Predictions of a model fitted to DFT for known or invented materials (not simulated directly).

ML-r2SCAN and HSE06 gives Ca1 Co1 O1 Se1 [P6₃mc, hexagonal] a clamped-ion dielectric permittivity ε(∞) of 5.05.
ML-r²SCAN predicts that Fe3InGe6O18 [P3] has an optical dielectric constant calculated with r2SCAN of 3.93.
ML-r²SCAN predicts that H2 O3 P1 Rb1 S1 [Cm, monoclinic] has an optical dielectric constant calculated with r2SCAN of 2.61.
ML-r2SCAN+U and HSE06 predicts that B6 Cr1 In1 O18 V6 [R3̄, rhombohedral] has a clamped-ion dielectric permittivity ε(∞) of 4.07.